Machine-learning estimates, not calculations

Pd(001) on TiB(210) (FeB structure)
functional: ML-r2SCAN+rVV10
remark: this method has passed no lab check, and failed one on pairs that react
interfacial work of separation: 4.49 J m⁻²